{"compound": "ZnGa2Te4", "space_group": "I-4", "method": "ML-r²SCAN+rVV10 and r²SCAN", "largest energy harvesting figure of merit e31,f²/ε [GPa]": 0.06}
{"compound": "Tb4NS3Br3", "space_group": "#186", "method": "ML-r2SCAN", "largest energy harvesting figure of merit e31,f²/ε [GPa]": 0.11}
{"compound": "copper magnesium yttrium telluride CuMgYTe3", "space_group": "#8", "method": "ML-r²SCAN+rVV10 and r²SCAN", "largest energy harvesting figure of merit e31,f²/ε [GPa]": 0.77}
{"compound": "beta-lithium aluminum oxide", "method": "ML-r2SCAN", "largest energy harvesting figure of merit e31,f²/ε [GPa]": 12.47}
{"compound": "K6Sr7Cd3Cu2Bi5Sb3", "space_group": "#26", "method": "ML-r2SCAN", "largest energy harvesting figure of merit e31,f²/ε [GPa]": 0.14}
{"compound": "Zn3Rh2O6", "space_group": "R3m", "method": "ML-r2SCAN", "largest energy harvesting figure of merit e31,f²/ε [GPa]": 0.64}
{"compound": "Bi2CoInO6", "space_group": "P1", "method": "ML-r²SCAN+U and HSE06", "largest energy harvesting figure of merit e31,f²/ε [GPa]": 33.01}
{"compound": "InTeCl", "space_group": "P63mc", "method": "ML-r²SCAN+rVV10 and r²SCAN", "largest energy harvesting figure of merit e31,f²/ε [GPa]": 0.10}
{"compound": "SrGeB2S6", "space_group": "#1", "method": "ML-r2SCAN", "largest energy harvesting figure of merit e31,f²/ε [GPa]": 5.73}
{"compound": "lanthanum fluorosulfide", "space_group": "#187", "method": "ML-r2SCAN", "largest energy harvesting figure of merit e31,f²/ε [GPa]": 8.35}
{"compound": "strontium zirconium oxide Sr3ZrO5", "space_group": "#4", "method": "ML-r2SCAN", "largest energy harvesting figure of merit e31,f²/ε [GPa]": 1.59}
{"compound": "zinc iron oxide Zn3Fe2O6", "space_group": "#160", "method": "ML-r2SCAN", "largest energy harvesting figure of merit e31,f²/ε [GPa]": 0.57}
{"compound": "americium scandium aluminum oxide Am3Sc9AlO21", "space_group": "#36", "method": "ML-r²SCAN and HSE06", "largest energy harvesting figure of merit e31,f²/ε [GPa]": 0.55}
{"compound": "CuSb2Br12", "space_group": "#9", "method": "ML-r²SCAN+rVV10 and r²SCAN", "largest energy harvesting figure of merit e31,f²/ε [GPa]": 0.00}
{"compound": "MoSeO", "space_group": "#187", "method": "ML-r²SCAN+rVV10 and r²SCAN", "largest energy harvesting figure of merit e31,f²/ε [GPa]": 0.35}
{"compound": "thallium niobium oxide Tl3NbO4", "space_group": "#44", "method": "ML-r2SCAN", "largest energy harvesting figure of merit e31,f²/ε [GPa]": 1.59}
{"compound": "calcium neodymium gallium oxide Ca2NdGaO5", "space_group": "#4", "method": "ML-r2SCAN", "largest energy harvesting figure of merit e31,f²/ε [GPa]": 2.98}
{"compound": "CuCrP2S7", "space_group": "C2", "method": "ML-r²SCAN and HSE06", "largest energy harvesting figure of merit e31,f²/ε [GPa]": 0.41}
{"compound": "GaSi3N5", "space_group": "P212121", "method": "ML-r2SCAN", "largest energy harvesting figure of merit e31,f²/ε [GPa]": 1.18}
{"compound": "Zn4Sb2Te3", "space_group": "#18", "method": "ML-r²SCAN+rVV10 and r²SCAN", "largest energy harvesting figure of merit e31,f²/ε [GPa]": 0.03}
{"compound": "SrPtTeO6", "space_group": "#4", "method": "ML-r2SCAN", "largest energy harvesting figure of merit e31,f²/ε [GPa]": 2.45}
{"compound": "AgBSePo", "space_group": "Cc", "method": "ML-r2SCAN", "largest energy harvesting figure of merit e31,f²/ε [GPa]": 1.31}
{"compound": "rubidium manganese aluminum oxide RbMn3AlO8", "space_group": "#8", "method": "ML-r²SCAN+U and PBEsol+U", "largest energy harvesting figure of merit e31,f²/ε [GPa]": 0.99}
{"compound": "MgCuNi2Au2O2F14", "space_group": "#156", "method": "ML-r²SCAN+U and HSE06", "largest energy harvesting figure of merit e31,f²/ε [GPa]": 0.54}